Estimates, from a fitted model

For each compound: ML-estimated heat conductivity [W/(m K)]; ML-estimated bulk modulus B [GPa]
Y0.1Zr0.9O1.926 | 2.93 183
In0.99Ga0.01P | 33.5 69
ZrMnSe3 | 1.57 44.0
NiCuSn | 65 124
ZnGeO3 (R-3c) | 7.5 206
Ge0.71Sn0.29 | 7.3 66
DyRhGa | 15.0 109
Nd2.2La0.8Mg0.5GeSe7 | 0.67 58
Mg0.8Ca0.2GeN2Yb0.02O0.03 | 10.1 144
Fe4Au2O9 | 6.4 155
Eu3CoH9 | 3.59 46.2
Mg2Ge0.86Si0.14 | 4.04 54
NdCoSb | 1.84 86
HgTe0.05Se0.95 | 0.93 54
CrAs3 | 4.97 94
CrSiSe3 | 1.96 42.2
K9SbS6 | 0.89 20.0
Sr1.9Cd0.1RuSe4 | 0.79 52
Er2MgGe4C2 | 12.3 97
Tl8.91K0.09BiTe6 | 0.443 27.5
SrFPbSbS3 | 0.72 35.3
Nd2Lu2Ge6Bi2O21 (C2/m) | 1.77 123
Ca3.8Nd0.2Bi3 (I-43d) | 0.72 41.7
Fe3TcTe8 | 1.65 68
Ca4Mg2RuBr15 | 0.88 19.0
K3La2Fe6Br21 | 0.70 18.6
CMnN3 | 5.6 76
V1.8As0.2O5 | 2.95 78
TiCoBi | 13.6 128
K9NdTe6 | 0.89 17.6
Na3VSe4 (I-43m) | 0.83 23.4
AlSi | 23.2 83